Rough figures, taken from calculations and perturbed at random

formula & system & theory & pairing energy (> 0 is attractive) for neutral pair from neutral constituents [eV] \\
\hline
Si-I & B_Si–P_Si & approximate DFT-HSE06 & 1.64 \\